Surrogate-model predictions

Ta$_3$B$_2$(100)/HoTl(110); ML-r2SCAN+rVV10; W$_{sep}$ 3.1 J/m²
V(100)/TaNi$_3$(001); ML-r2SCAN+rVV10; W$_{sep}$ 4.6 J/m²
Si-terminated CoSi(111) with an AgMg(110) overlayer; ML-r2SCAN+rVV10 (remark: this method has passed no lab check, and failed one on pairs that react); W$_{sep}$ 2.5 J/m²
TaRu(111)/HfSiO$_4$(110); ML-r2SCAN+rVV10 (remark: this method failed a lab check: work of separation); W$_{sep}$ 1.5 J/m²
TbHg(111)/InSb(111)A; ML-r2SCAN+rVV10 (remark: this method failed a lab check: work of separation); W$_{sep}$ 2 J/m²
PdCoO$_2$(01$\bar{1}$2)/PtSn(10$\bar{1}$0); ML-r2SCAN+rVV10; W$_{sep}$ 1.4 J/m²
NbFeSb(110)/Cu$_2$O(110); ML-r2SCAN+rVV10; W$_{sep}$ 2.3 J/m²
V$_3$B$_2$(201)/Ti$_3$InN(110); ML-r2SCAN+rVV10; W$_{sep}$ 4.7 J/m²
SrRuO$_3$(010)/Mo$_3$Ge(100); ML-r2SCAN+rVV10; W$_{sep}$ 3.8 J/m²
HfPdSn(110)/CaCN$_2$(01$\bar{1}$2); ML-r2SCAN+rVV10; W$_{sep}$ 1.3 J/m²
tetragonal YSi$_2$(103)/Pd(110); ML-r2SCAN+rVV10; W$_{sep}$ 4.1 J/m²
P63/mmc AuSn(10-11) on Fm-3m NdTe(100); ML-r2SCAN+rVV10; W$_{sep}$ 1.4 J/m²
Pnma LaYO3(001) on Fddd Ag2SO4(011); ML-r2SCAN+rVV10; W$_{sep}$ 1.3 J/m²
OsO$_2$(101) with a TiN(001) overlayer; ML-r2SCAN+rVV10 (remark: this method has passed no lab check, and failed one on pairs that react); W$_{sep}$ 2.6 J/m²
Ca$_2$GeO$_4$(101)/LuNiSb(110); ML-r2SCAN+rVV10; W$_{sep}$ 1.6 J/m²
YZn(111)/Cu$_3$Au(100); ML-r2SCAN+rVV10; W$_{sep}$ 3.3 J/m²